Machine-learning estimates, not calculations

Crystal	Space group	Case	Method	Remark	Result
θ-Al2O3	-	N_O substitution paired with interstitial Ni	ML-predicted HSE06	-	binding energy (positive if they attract) (N_O(0) + Ni_i(+2) → N_O–Ni_i(+2)) 1 eV
crystalline InGaZnO4, with Ga and Zn ordered in rows	-	single Be atom replacing Zn immediately neighbouring a single N interstitial	ML-estimated HSE06	-	binding energy evaluated at the conduction band's bottom 0.51 eV
ZrO2	-	+2 state of Cr_i, monoclinic	ML-HSE06	-	hopping barrier for long-range diffusion 2.63 eV
GaAs (gallium monoarsenide)	-	defect pair of lithium incorporated on the gallium sublattice and a vanadium interstitial	ML-estimated HSE06 hybrid DFT	-	pair binding energy (neutral pair from neutral constituents, positive if bound) 2.98 eV
β-Ga2O3	-	S-on-O substitution paired with Ta at a site normally held by Ga at nearest-neighbour distance	ML-HSE06	-	binding energy of the +4 complex -1.27 eV
bixbyite In2O3	-	1NN complex of Cl at an interstitial site with Al occupying one In site	ML-predicted HSE06	-	binding energy with the Fermi level at the host's own trapped hole's level 0.18 eV
wurtzite AlN	P63mc	tellurium in place of one nitrogen atom beside sulfur substituting for nitrogen	ML-predicted HSE06	-	binding energy of the complex formed via S_N(0) + Te_N(+1) → S_N–Te_N(+1) 0.16 eV
monoclinic HfO2	-	beryllium atom occupying a hafnium site next to calcium on the hafnium site	ML-estimated HSE06	shallow levels aren't counted	thermodynamic charge transition level (-2/-4) from the valence band 2.29 eV